Formula  Theory  Remark  Unrelaxed work of separation [J/m2]
largely disordered Ru3Sr on amorphous HfO2  ML-r2SCAN meta-GGA  a learned potential made the glass  3.3
amorphous ZrO2 with a crystalline Ru3Ti overlayer, with 2 O/nm² at the interface  ML-r2SCAN meta-GGA  a learned potential made the glass  3.4
amorphous SiO2 with a LaSn overlayer  ML-r2SCAN meta-GGA  a learned potential made the glass  1.7
amorphous ZrO2 with a Bi3Zr overlayer, with 2 O/nm² at the interface  ML-r2SCAN meta-GGA  a learned potential made the glass  2.3
amorphous ZrO2 with a crystalline Zr3HfN4 overlayer, with 2 O/nm² at the interface  ML-r2SCAN meta-GGA  a learned potential made the glass  4.4
amorphous HfO2 with a crystalline Ru3Ni overlayer, with 4.5 O/nm² at the interface  ML-r2SCAN meta-GGA  a learned potential made the glass  1.8
amorphous Al2O3 with an AlZn overlayer, with 7 O/nm² at the interface  ML-r2SCAN meta-GGA  a learned potential made the glass  3.4
amorphous HfO2 with a W3Ti overlayer  ML-r2SCAN meta-GGA  a learned potential made the glass  3.4